Rough figures, taken from calculations and perturbed at random

[approximate HSE06] monoclinic HfO2 in P21/c, S-on-O substitution immediately neighbouring a vacancy on the Hf sublattice (remark: S_O–v_Hf(0) can rearrange into a lower defect; S_O–v_Hf can rearrange into a lower defect; v_Hf(-4) may not be converged): pair binding energy for a Fermi level at mid-gap = 4.4 eV